Estimated by a model fitted to DFT

formula	functional	remark	work of separation per unit area [J/m²]
P-6m2 LiPd(10-10) on Pm-3m YZn(100)	ML-estimated r2SCAN+rVV10	-	3.6
I4/mcm Ta5Si3(101) on Cmc21 Si2N2O(100)	ML-estimated r2SCAN+rVV10	this method failed a lab check: work of separation	3.3
KI(100) covered by V6Si5(010)	ML-estimated r2SCAN+rVV10	this method failed a lab check: work of separation	0.5
TaAs2(20-1) covered by Ta4AlC3(0001)	ML-estimated r2SCAN+rVV10	-	3.6
P4/mmm CoPt(100) on Pm-3m SrTl(111)	ML-estimated r2SCAN+rVV10	-	2.7
Cs2TeCl6(111) covered by Ti5Si3(0001)	ML-estimated r2SCAN+rVV10	this method failed a lab check: work of separation	1.6
I41md NbP(001) on P41212 TeO2(101)	ML-estimated r2SCAN+rVV10	this method failed a lab check: work of separation	3.4
NiSb(10-10) covered by TiSi2(021) (Cmcm)	ML-estimated r2SCAN+rVV10	-	1.7
Ni3Sn4(20-1) covered by Pt2Si3(0001)	ML-estimated r2SCAN+rVV10	-	2.4
NbSe2(0001) covered by CoSn(10-10)	ML-estimated r2SCAN+rVV10	-	1.3
tetragonal ZrO2(100) covered by Ga7Te10(01-12)	ML-estimated r2SCAN+rVV10	-	0.7
Zr9S2(001) covered by MnAl(001)	ML-estimated r2SCAN+rVV10	-	3.7
ZnSnF6(01-12) covered by SnWO4(010)	ML-estimated r2SCAN+rVV10	-	0.4
cubic GeTe(111) covered by Nb3Au(111)	ML-estimated r2SCAN+rVV10	this method failed a lab check: work of separation	2.4
Ta4N5(001) covered by V5Si3(100)	ML-estimated r2SCAN+rVV10	-	3.6
Li2AgSb(110) covered by Si(110)	ML-estimated r2SCAN+rVV10	-	1.5